Machine-learning estimates, not calculations

[surrogate HSE06] C (Fd-3m), interstitial Na atom as a nearest neighbour of P occupying one C site: energy lowering upon pairing, P_C(+1) + Na_i(+1) → P_C–Na_i(+2) = -1.38 eV
[surrogate HSE06] wurtzite AlN, complex of a single K atom replacing Al and Ga at a site normally held by Al at nearest-neighbour separation: energy released by the reaction Ga_Al(0) + K_Al(0) → Ga_Al–K_Al(0) = 0.16 eV
[ML-predicted HSE06] wurtzite GaN, interstitial Cr atom as a nearest neighbour of an interstitial K atom: binding energy for Cr_i(+3) + K_i(+1) → Cr_i–K_i(+4) = -1.08 eV
[ML-HSE06] Hf0.5Zr0.5O2 in hafnia's polar orthorhombic form, with Hf and Zr in alternate (001) planes, P in place of one Hf atom next to P at a Hf site: binding energy with pair and constituents neutral = 1.65 eV
[estimated HSE06] monoclinic HfO2, N at an O site paired with a missing O atom: E_B (neutral) = 2.88 eV
[ML-predicted HSE06] fluorite CaF2, complex of a Mn_Ca substitution and Te substituting for F: binding energy (positive if they attract) (Mn_Ca(+1) + Te_F(+2) → Mn_Ca–Te_F(+3)) = 1.12 eV
[ML-predicted HSE06] β-Si3N4, first-neighbour pair formed by the Ta-on-Si substitution and the B-on-Si substitution: binding energy with pair and constituents neutral = 3.92 eV
[surrogate HSE06] zinc-blende GaAs (F-43m), complex of substitutional Y on the Ga sublattice and a vacant As site: binding energy (attraction positive) for Y_Ga(0) + v_As(-1) + e⁻ → Y_Ga–v_As(-2) = 0.86 eV
[ML-estimated HSE06] sinoite (Si2N2O), one Be atom in place of a host Si atom as a nearest neighbour of the F-on-O substitution: equilibrium binding energy at mid-gap = 3.24 eV
[ML-predicted HSE06] silicon, complex of Ag substituting for Si and Ga in place of one Si atom: binding energy at E_F = the conduction band's bottom = 0.29 eV
[surrogate HSE06] 2H-WS2 (P63/mmc), Ni on W's site next to Zr on W's site: binding energy for all-neutral constituents = 0.26 eV
[surrogate hybrid DFT (HSE06)] monoclinic zirconium dioxide (P21/c), vanadium interstitial neighboring a substitutional P impurity at the Zr site: binding energy (positive if they attract) (P_Zr(-1) + vanadium_i(-1) → P_Zr–vanadium_i(-2)) = 2.11 eV